crystal, functional, γ_int [J/m^2]
Cd2SeTe(001) contacted by Y3Au2, ML-r2SCAN, -1.5